Surrogate-model predictions

formula	theory	remark	ideal work of separation (W_sep) [J/m^2]
NiMnSb(100)/TaC(100) stack	ML-r²SCAN+rVV10	-	2.4
TbHg(111)/TbZn(100) stack	ML-r²SCAN+rVV10	-	2.2
NbRu(111)/tetragonal YSi2(101) stack	ML-r²SCAN+rVV10	-	4.3
CaTi2O4(001)/AlF3(01-12) stack	ML-r²SCAN+rVV10	this method failed a lab check: work of separation	1.2